Properties predicted by machine learning for real and hypothetical materials (not calculations)

Formula  Symmetry  Method  Result
MnGeTe4  P2/m  ML-r²SCAN+rVV10  ρ × λ (best axis) 20.5 ×10⁻¹⁶ Ω m²
tetragonal ThSiS  P4/nmm  ML-r2SCAN  crystallographic density D_x 7.48 g/cm³
BeTeO4  I-4  ML-r²SCAN shifted to the HSE06 gap  n(589 nm) 1.70
orthorhombic Zn3BN3  Pnma  ML-r2SCAN  crystallographic density D_x 5.24 g/cm³